Properties predicted by machine learning (not simulated directly).

- La3BiS6 (space group P21/m), La and Bi on each other's sites, charge: 0: ML-r²SCAN+rVV10 formation energy of a pair of neighbouring anti-site defects -0.04 eV
- Sc2Fe (space group Fddd), (010) surface: ML-DFT-r2SCAN workfunction 3.18 eV
- Y2Pd4Sn3 (space group Cmce), (021) surface: ML-RPBE adsorption energy of atomic nitrogen at the GGA-RPBE level -0.11 eV
- amorphous Ge19Sb12Se69: ML-r²SCAN+rVV10 (remark: a learned potential made the glass) formation energy E_f -0.16 eV/atom